Properties predicted by machine learning for possibly hypothetical materials.

According to ML-DFT (r2SCAN), a pair of Ti_Fe and Fe_Ti antisite defects in titanium iron germanide (Ti4FeGe3) in I4/mcm, No. 140 (charge: 0) has an energy cost of swapping two nearby atoms of 0.81 eV.
At the ML-DFT (r2SCAN) level, DyGaCoNi3 intermetallic in P42/mmc, No. 131 (remark: 4f levels left out) shows an estimated band gap of 0.00 eV.
At the ML-DFT (r2SCAN) level, the (10-10) face of magnesium iridium oxide (Mg4IrO6) in R-3c, No. 167 shows an E_surf of 1.42 J m⁻².
At the ML-r²SCAN with HSE06 band edges level, P vacancy in TaOP in P21/c (in the growth that favours it most) (remark: further charges may be stable) shows a ΔH_f (E_F = E_VBM + E_g/2) of 1.45 eV.
According to ML-DFT (r2SCAN), MgGaAg2Sn6 intermetallic in C2/c, No. 15 has an ω_p of 4.38 eV.
At the ML-DFT (r2SCAN) level, TaTi10N8 in Cmce shows a resistivity ρ at 300 K of 58 micro-ohm cm.
According to ML-DFT (r2SCAN), a pair of Ta_Ru and Ru_Ta antisite defects in TaRu3 intermetallic in Pm-3m, No. 221 (charge: 0) has an energy cost of swapping two nearby atoms of 0.84 eV.
According to ML-DFT (r2SCAN), the (0001) surface of MgCo3Ru3P4 in P-6m2 has a workfunction of 3.92 eV.
According to ML-r²SCAN+rVV10 with HSE06 band edges, CaNb2O4(100) grown on AlSb(100) has a VBO (film − the substrate) of 0.31 eV.
At the ML-hybrid DFT (HSE06) level, Nb on the Hf site (NbHf) in barium hafnium oxide (BaHf2O5) in C2/m, No. 12 (remark: further charges may be stable) shows a (-1/0) charge transition level above the VBM of 4.51 eV.
According to ML-DFT (r2SCAN), La8Mn4CuAg4 intermetallic in Immm, No. 71 has an ω_p of 2.21 eV.
At the ML-r²SCAN+rVV10 level, a-C59Ge32B9 (ρ = 2.629 g/cm³) (remark: a learned potential made the glass) shows an elastic modulus (E) of 241 GPa.